Machine-learned estimates follow: all values approximate what the named method would give, and none is a calculation or measurement. Some random noise has been added.

If ML-estimated r2SCAN+rVV10 is used for an interface holding chlorine at a dose of 1.2e15 cm^-2 between Pb(111) and β-YF3-type YF3(111) (remark: this method failed a lab check: a work of adhesion's change between two substrates), the resulting work of separation (relaxed separated slabs minus the joined interface, per unit area, with the impurity on its preferred side) is 0.6 J/m2.
The ML-estimated HSE06 prediction for the pairing energy (positive means attraction) for neutral pair from neutral constituents of the Clᵢ-Feᵢ complex in Si is 0.3 eV.
In the case of the vacancy-Zn pair (Vac_S–Zn_i) in tungstenite (tungsten(IV) sulfide) (P63/mmc, hexagonal), the pair binding energy (neutral pair from neutral constituents, positive means attraction) from ML-estimated HSE06 is 2.4 eV.
The binding energy (neutral pair from neutral constituents, > 0 is attractive) for Ga on Ge's site next to Ga on Ge's site in zinc-blende SiGe (F-43m, an ordered alloy), according to ML-estimated HSE06, is about 0.20 eV.
